Estimates from a network trained on simulations for materials that may not exist:

[ML-r²SCAN] ordered Na₁.₅Li₁.₅VO₄ (space group P-43n, no. 218): rigidity modulus = 22.8 GPa
[ML-r²SCAN] K₂InSbSe₄ (space group R-3m, no. 166): rigidity modulus = 22.2 GPa
[ML-r²SCAN] Al₈Zn₉Ir₈Rh₃ (space group R3m, no. 160): rigidity modulus = 83 GPa
[ML-r²SCAN+rVV10] MgC₂Se₂O₆F₆ (space group R-3, no. 148): rigidity modulus = 13.0 GPa